Learned estimates of DFT results (not first-principles results):

[ML-r²SCAN] Sc2As3N7(101) slab (P-421m): surface energy = 1.2 J/m2
[ML-r²SCAN+rVV10] ScCuAg(021) slab (Cmcm): surface energy = 1.7 J/m2
[ML-LDA] MgCo2Ge (Pnc2), (210) surface: surface energy = 1.6 J/m2
[ML-r²SCAN] Sc7Ti22ZrHf3N33 (Cm), (110) surface: surface energy = 2.0 J/m2
[ML-r²SCAN] Lu2AuGe6(11-1) slab (C2/m): surface energy = 0.9 J/m2
[ML-r²SCAN+rVV10] GdNO3 (Pnma), (010) surface: surface energy = 0.7 J/m2
[ML-r²SCAN] SiMoH4Br(120) slab (Pbca): surface energy = 0.0 J/m2
[ML-r²SCAN+rVV10] Ge4SiS6(010) slab (Cc): surface energy = 0.3 J/m2
[ML-r²SCAN] Ag13Al2SnS16(310) slab (C2/m): surface energy = 0.3 J/m2
[ML-r²SCAN] Hf3Sn4Sb2 (C2), (021) surface: surface energy = 1.0 J/m2
[ML-r²SCAN] Sr4Pd3Pt(011) slab (Pmm2): surface energy = 0.7 J/m2
[ML-r²SCAN] HfCo2(10-11) slab (P6/mmm): surface energy = 2.3 J/m2
[ML-r²SCAN+rVV10] Bi2Te3Pt3S9 (P21212), (010) surface: surface energy = 0.4 J/m2
[ML-r²SCAN] BaMg12(112) slab (I4/mmm): surface energy = 0.7 J/m2
[ML-r²SCAN] AgRb3Gd4O8(0001) slab (R-3m): surface energy = 0.7 J/m2
[ML-r²SCAN] Sr2NH(10-11) slab (R-3m): surface energy = 0.6 J/m2
[ML-r²SCAN+U] Li4Fe2O5(10-2) slab (P21/c): surface energy = 0.8 J/m2
[ML-r²SCAN+U] CrF3 (P6322), (0001) surface: surface energy = 1.2 J/m2
[ML-r²SCAN+rVV10] Na2MoI6(211) slab (Fm-3m): surface energy = 0.2 J/m2
[ML-r²SCAN] Nb5Re2Pt(213) slab (I4/mmm): surface energy = 2.8 J/m2
[ML-r²SCAN] KNa2AuO2(021) slab (Cmcm): surface energy = 0.5 J/m2
[ML-r²SCAN+rVV10] In2SeI4 (C2/m), (31-2) surface: surface energy = 0.2 J/m2
[ML-r²SCAN] NiAl3Ge(11-20) slab (R3m): surface energy = 1.3 J/m2
[ML-r²SCAN+rVV10] LiHgIn3Bi4(110) slab (P-43m): surface energy = 0.4 J/m2